Estimates, from a fitted model

# ML-estimated modulus of rigidity [GPa]; ML-estimated bulk modulus B [GPa]; ML-estimated hardness [GPa]
F<sub>6</sub>FeLiMg | 39.3 63 3.37
CaNi4.49Fe0.51 | 59 132 4.21
BaFe2 | 17.7 44.8 2.76
Nd<sub>0.3</sub>Pr<sub>0.7</sub> | 15.0 30.2 0.54
Ta<sub>2</sub>Zr | 34.1 143 4.00
Fe<sub>3</sub>Ho<sub>3</sub>O<sub>12</sub>Sc<sub>2</sub> | 75 169 9.9
Hf<sub>0.94</sub>Ti<sub>0.06</sub> | 53 109 2.24
CdSb<sub>2</sub>TiV<sub>2</sub> | 50 89 3.69
GeSc<sub>3</sub> | 46.7 73 4.13
DyO<sub>3</sub>Sb | 33.2 69 4.84
K3SF | 15.7 26.5 0.85
P<sub>2</sub>SiTi<sub>5</sub> | 95 151 12.6
F<sub>12</sub>Sc<sub>2</sub>Zn<sub>3</sub> | 35.5 74 2.98
Ru5N4Rh4 | 110 295 9.0
B<sub>2</sub>GeNb<sub>5</sub> | 145 222 17.4
trigonal Hg<sub>3</sub>Sb<sub>2</sub> (P-3m1) | 10.5 36.7 0.73
Ge<sub>4</sub>Sr<sub>5</sub> | 25.4 41.5 2.44
BiFe<sub>2</sub>O<sub>4</sub> | 39.4 81 4.44
SrTb<sub>3</sub> | 13.9 24.3 0.62
NiRh<sub>2</sub> | 116 239 1.33
AlCuSe<sub>3</sub>Zn | 28.7 70 2.68
VMnCo2 | 84 197 5.7
Ti2Si | 99 141 14.4
cubic potassium calcium fluoride (Pm-3m) | 28.3 50 0.93